Machine-learning estimates, not calculations

surrogate r2SCAN gives the interstitial Br atom carrying total charge +3 in HfO2 (polar orthorhombic) a kinetic barrier to long-range diffusion of 1.67 eV.
ML-predicted HSE06 predicts that the La_C-O_C pair in 4H-SiC has a binding energy (positive if they attract) (La_C(-1) + O_C(+2) → La_C–O_C(+1)) of 2.08 eV.
ML-estimated r2SCAN predicts that interstitial potassium diffusion in ZrO2 (P42/nmc) (tetragonal, charge +1) has an energy barrier for diffusion (excluding formation) of 1.85 eV.
ML-estimated HSE06 gives the Br_Si-Li_i pair in silicon (remark: shallow levels aren't counted) an energy of the +1/0 transition above the valence band top of 0.85 eV.